- glassy B20.6La17Si2O60.4: ML-r2SCAN+rVV10 (remark: a learned potential made the glass) Young's modulus 69 GPa
- glassy germanium-arsenic-tellurium (31 at.% Ge, 15 at.% As and 54 at.% Te): ML-r2SCAN+rVV10 (remark: a learned potential made the glass) Young's modulus 23.3 GPa
- amorphous Si70P21H3N6 at 2.433 g/cm³: ML-r2SCAN+rVV10 (remark: a learned potential made the glass) Young's modulus 112 GPa
- glassy Si31.1Mg9.8O33.1N26: ML-r2SCAN+rVV10 (remark: a learned potential made the glass) Young's modulus 147 GPa
- amorphous Li55Nb45 oxide: ML-r2SCAN+rVV10 (remark: a learned potential made the glass) Young's modulus 75 GPa
- glassy arsenic-phosphorus-selenium (4 at.% As, 7 at.% P and 89 at.% Se): ML-r2SCAN+rVV10 (remark: a learned potential made the glass) Young's modulus 12.2 GPa
- amorphous Zn52In26Cu22 oxide: ML-r2SCAN+rVV10 (remark: a learned potential made the glass) Young's modulus 92 GPa
- glassy In25W7.6Mg3.6O63.8: ML-r2SCAN+rVV10 (remark: a learned potential made the glass) Young's modulus 91 GPa